Estimated by a model fitted to DFT

compound; space group; system; functional; result
wurtzite gallium(III) nitride; P6₃mc; Naᵢ–Br_{N} pair; ML-estimated hybrid DFT (HSE06); binding energy (neutral defects, positive means attraction) 0.18 eV
α-aluminum oxide; R3̄c; Cᵢ–Fe_{Al} pair; ML-estimated hybrid DFT (HSE06); binding energy (Fe_{Al}⁰ + Cᵢ⁺³ → (Fe_{Al}–Cᵢ)⁺³, positive means attraction) 1.46 eV
4H-silicon carbide; P6₃mc; In_{C}–Ge_{Si} pair; surrogate hybrid DFT (HSE06); binding energy (neutral defects, positive means attraction) 0.06 eV
diamond cubic silicon; -; Hᵢ–Cuᵢ pair; ML-estimated hybrid DFT (HSE06); binding energy (neutral defects, positive means attraction) 1.68 eV
cubic boron arsenide; F4̄3m; Ta_{B}–Ca_{B} pair; surrogate hybrid DFT (HSE06); binding energy (Ca_{B}⁻¹ + Ta_{B}⁰ → (Ca_{B}–Ta_{B})⁻¹, positive means attraction) 0.34 eV
monoclinic HfO2; P21/c; Nb on Hf's site next to Ti on Hf's site; estimated hybrid DFT (HSE06); binding energy (Nb_{Hf}⁺¹ + Ti_{Hf}⁻¹ → (Nb_{Hf}–Ti_{Hf})⁰, positive means attraction) 0.34 eV
baddeleyite (zirconium dioxide); -; Clᵢ–Ta_{Zr} pair; surrogate hybrid DFT (HSE06); binding energy (Ta_{Zr}⁺¹ + Clᵢ⁺² → (Ta_{Zr}–Clᵢ)⁺³, positive means attraction) -0.31 eV
sinoite (disilicon dinitride oxide); -; Liᵢ–Se_{O} pair; ML-predicted hybrid DFT (HSE06); binding energy (Se_{O}⁺¹ + Liᵢ⁺¹ → (Se_{O}–Liᵢ)⁺², positive means attraction) -0.47 eV
zinc-blende indium(III) phosphide; -; Feᵢ–C_{In} pair; ML-predicted hybrid DFT (HSE06); binding energy (C_{In}⁺¹ + Feᵢ⁺¹ → (C_{In}–Feᵢ)⁺², positive means attraction) 0.22 eV
α-quartz silicon dioxide; -; Naᵢ–Cuᵢ pair; surrogate hybrid DFT (HSE06); binding energy (Cuᵢ⁺² + Naᵢ⁺¹ → (Cuᵢ–Naᵢ)⁺³, positive means attraction) -1.44 eV
zinc-blende boron nitride; -; Mn_{B}–C_{B} pair; ML-estimated hybrid DFT (HSE06); binding energy (p-type limit, EF = Ev, positive means attraction) -1.14 eV
MgO; Fm-3m; Zr on Mg's site next to a vacancy of O; ML-predicted hybrid DFT (HSE06); binding energy (Zr_{Mg}⁺² + Vac_{O}⁺² → (Zr_{Mg}–Vac_{O})⁺⁴, positive means attraction) -1.99 eV
beta-gallium(III) oxide; -; S_{O}–Mo_{Ga} pair; surrogate hybrid DFT (HSE06); binding energy (neutral defects, positive means attraction) 0.06 eV